Rough figures, taken from calculations and perturbed at random.

The table lists the approximate r2SCAN with HSE06 band edges electron barrier for LaS/4H-SiC(000-1) (remark: this method failed its lab check) as 1.99 eV.
Modelling P6/mmm MgB2(10-11) on Pm-3m RbCaF3(100) (remark: this method failed a lab check: a barrier's change between two metals on one substrate) with approximate r2SCAN+rVV10 with HSE06 band edges, one finds that the electron barrier is about 2.44 eV.
For a system consisting of LaCd(111)/TiO2(101) [P42/mnm] (remark: this method failed a lab check: a barrier's change between two metals on one substrate), the approximate r2SCAN+rVV10 with HSE06 band edges electron barrier is 0.48 eV.
Here the electron barrier for Os/diamond(100) (remark: this method failed its lab check) is given by approximate r2SCAN with HSE06 band edges as 4.8 eV.
In approximate r2SCAN+rVV10 with HSE06 band edges, the electron barrier associated with tetragonal MoO2(101)/AlGaN2(100) [wurtzite (11-20)] (remark: this method failed a lab check: a barrier's change between two metals on one substrate) is 1.8 eV.
With the approximate r2SCAN+rVV10 with HSE06 band edges functional, the electron barrier for ThN(100)/SnO(001) (remark: this method failed a lab check: a barrier's change between two metals on one substrate) works out to -0.10 eV.
What does approximate r2SCAN+rVV10 with HSE06 band edges give for the electron barrier of TaAs(001)/RuIn3(001) (remark: this method failed a lab check: a barrier's change between two metals on one substrate)? 0.48 eV.
